# Values estimated by a neural network for materials that may not exist

HgPb2O2IBr in Cm, #8 by ML-r2SCAN+rVV10 => estimated band gap 2.22 eV